ML estimates for known or invented materials (not calculations)

ML-r²SCAN+rVV10 gives TiRuSi (P$\bar{6}$2m) a formation enthalpy of -0.92 eV per atom.